Values estimated by a neural network for materials that may not exist:

ML-r²SCAN+rVV10 predicts that MgGa2Te3Se (P1) (300 K) has a four phonon percent of heat carrying phonons scattering of 9.1.